# Properties predicted by machine learning (not first-principles results)

ordered Zr0.75Ti0.25Se2 (R-3m, rhombohedral) / ML-r2SCAN+rVV10 / formation energy from the elements: -1.47 eV/atom
amorphous Sn50In38Ge12 oxide / ML-r2SCAN+rVV10 (remark: a learned potential made the glass) / Young's modulus of elasticity: 114 GPa
CrTi3C4 (Pm-3m, cubic) / ML-DFT-r2SCAN / intrinsic resistivity at 300 K: 37.9 μΩ cm
C6H10Cl2HgN2S4 (P-1, triclinic) / ML-r2SCAN+rVV10 / me*: 3.4 m0
Ca2AtBr3 (R-3m, rhombohedral) / ML-r2SCAN+rVV10 / rigidity modulus: 8.3 GPa
Ag4AsP7Pd28 (P31m, trigonal), (10-10) slab / ML-DFT-r2SCAN / γ_surf: 1.28 J/m²
In2Ba8Ge (C2/m, monoclinic) / ML-DFT-r2SCAN / plasma frequency ωp: 1.22 eV
InBO3 (R-3c), Cl on O's site / ML-DFT-HSE06 (remark: further charges may be stable) / ε(0/-) − Ev: 4.67 eV
In2Ca3Br8 (C2/m, monoclinic) / ML-r2SCAN+U+rVV10 / mh*: 2.43 m0
TbPt4Ag (Cmmm) / ML-DFT-r2SCAN (remark: 4f levels left out) / predicted electronic band gap: 0.00 eV
Cs3PaS8 (C2/m) / ML-r2SCAN+rVV10 / mh*: 1.90 m0
GaCdRbSe3 (P-1, triclinic) / ML-r2SCAN+rVV10 / rigidity modulus: 11.2 GPa
MgAs2S2 (R-3m, rhombohedral) / ML-rev-vdW-DF2 / formation energy from the elements: -0.58 eV/atom
Ni2Cu3Rb8I20 (P1, triclinic) / ML-r2SCAN+rVV10 / formation energy from the elements: -0.91 eV/atom
Ag6CaGe6P12Se3 (I-43m, cubic), neutral Ag-site vacancy, in the silver-rich limit / ML-DFT-r2SCAN / formation energy: 0.64 eV
SnAg2Ca3 (Cmcm, orthorhombic) / ML-DFT-r2SCAN / bulk modulus K: 40.1 GPa
W4Zr14B4C17 (R-3m, rhombohedral), (10-17) slab / ML-DFT-r2SCAN / WF: 3.71 eV
Zn(0001)/Al-ended Ta2AlC(0001) stack / ML-r2SCAN+rVV10 (remark: this method failed a lab check) / work of separation: 1.99 J/m²
amorphous As29Sn5Se66 / ML-r2SCAN with HSE06's shift (remark: a learned potential made the glass; this method failed a lab check) / predicted band gap energy by the Tauc method: 1.49 eV
PrDy3Be2GaNi8 (Amm2) / ML-DFT-r2SCAN / bulk modulus K: 114 GPa
CsK2P (Fm-3m), P on K's site / ML-DD-RSH-CAM (remark: further charges may be stable) / ε(+/0) − Ev: 1.10 eV
PtRuAl6Nb24 (Cm, monoclinic) / ML-DFT-r2SCAN / rigidity modulus: 59 GPa
Ac3GeSe2 (P-1) / ML-DFT-r2SCAN / formation energy from the elements: -1.80 eV/atom
copper, dilute limit of Mn doping / ML-DFT-r2SCAN / heat of solution ΔH_sol from the pure element: 0.16 eV